1. Bi2Ru2Hg (space group I4/mmm): ML-r2SCAN+rVV10 plasmonic quality factor −ε1/ε2 at 633 nm 0.0